Formula & Space group & Method & Result \\
\hline
niobium platinum selenide Nb₂PtSe₇ & #12 & ML-r²SCAN & R at λ = 650 nm 39.3 % \\
calcium metaphosphate & #162 & ML-r²SCAN & average sound velocity 5.43 km s⁻¹ \\
thallium magnesium telluride Tl₂MgTe₂ & #164 & ML-r2SCAN+rVV10 & cohesive energy Ec 2.88 eV/atom \\
cesium calcium fluoride & #194 & ML-r2SCAN+U & Poisson's ratio 0.276 \\